ML estimates.

Crystal; Space group; Case; Method; Remark; Trap level Et − Ev (0/-) [eV]
CeOS; P4/nmm; N on S's site; ML-PBE0; further charges may be stable; 0.63
BaTeO3; P41; Ba on Te's site; ML-DFT-HSE06; further charges may be stable; 1.77
GaNbO4; C2/m; N on O's site; ML-r²SCAN with HSE06 band edges; further charges may be stable; 2.09
AgCu₂Ga₇Te₄S₈; No. 82; Ag vacancy defect (VAg); ML-DFT-HSE06; further charges may be stable; 0.10
Mg2Sn2As3P; C2; As vacancy; ML-r²SCAN+rVV10 with HSE06 band edges; further charges may be stable; 0.83
In₂Ca₃P₄; No. 15; antisite In on the Ca sublattice (InCa); ML-DD-RSH-CAM; further charges may be stable; 0.91
MgAg2SiSe4; I222; Mg vacancy; ML-DFT-HSE06; further charges may be stable; 0.10
ordered Ga₀.₇₅Al₀.₂₅Sb; No. 215; C substituting for Al (CAl); ML-DFT-HSE06; further charges may be stable; 0.75
diphosphorus trisulfide; No. 14; N substituting for S (NS); ML-DFT-HSE06; further charges may be stable; 0.94
arsenic(III) fluoride; No. 167; F vacancy defect (VF); ML-r²SCAN with HSE06 band edges; further charges may be stable; 3.40
InGa3N4; Cm; Mg on In's site; ML-r²SCAN with HSE06 band edges; further charges may be stable; 0.24
ZnPbK₂O₄; No. 13; N substituting for O (NO); ML-r²SCAN with HSE06 band edges; further charges may be stable; 1.68